1. InP/In0.25Al0.75Sb on InP(001): ML-HSE06+SOC (remark: this method failed a lab check) hole barrier from the first layer into the second -1.08 eV
2. In₀.₅₆₂₅Ga₀.₄₃₇₅As₀.₅Sb₀.₅/In₀.₁₂₅Al₀.₈₇₅As₀.₂₅Sb₀.₇₅ heterojunction on InP(001): ML-HSE06+SOC (remark: this method failed a lab check) hole barrier from the first layer into the second 0.26 eV